# ML estimates (not first-principles results)

compound & space group & functional & remark & result \\
\hline
tetragonal NiPdAg$_{6}$ & P4/mmm, No. 123 & ML-r²SCAN & - & C$_{13}$ 111 GPa \\
orthorhombic TaTeYO$_{6}$ & Pnc2, No. 30 & ML-r²SCAN+rVV10 & - & D$_{calc}$ 7.08 g/cc \\
rhombohedral cobalt metagermanate & R$\bar{3}$, No. 148 & ML-PBEsol+U & - & sum of infrared (IR) band intensities 3424 km/mol \\
Zr2V2Ir15O3 & P3m1 & ML-r²SCAN & - & DOS(E$_{F}$) 0.460 per eV per atom \\
PbFCl-type LaSF(001)/tetragonal Ga$_{2}$AsP(100) [zincblende (110)] heterojunction, coincidence cell 2 & - & ML-r²SCAN+rVV10 with HSE06 band edges & - & conduction band lineup (LaSF measured from Ga$_{2}$AsP) -1.66 eV \\
Ca2La2Sm3Y2Pd3 & Pm & ML-r²SCAN & - & C$_{33}$ 60 GPa \\
In(101) on KCl(110) (rock salt structure) & - & ML-r²SCAN+rVV10 & this method failed a lab check & equilibrium contact angle 116 deg \\
CaMg6Zr4 & Pmma & ML-r²SCAN & - & R(450 nm) 60.3 % \\
trigonal TiCu$_{2}$Cd$_{2}$ & P$\bar{3}$m1, No. 164 & ML-r²SCAN & - & c$_{v}$ at 298 K 0.301 J/g·K \\
Ca2Cu2Te3 & P-3m1 & ML-r²SCAN & - & m*$_{DOS}$ (electrons) 0.95 m0 \\
film of Al$_{3}$Sc(111) on N-terminated TaN(11$\bar{2}$1) (ε-TaN type) & - & ML-r²SCAN+rVV10 & - & film–substrate separation 1.24 Å \\
monoclinic MgTcN$_{3}$ & Cc, No. 9 & ML-r²SCAN & - & D$_{calc}$ 3.61 g/cc \\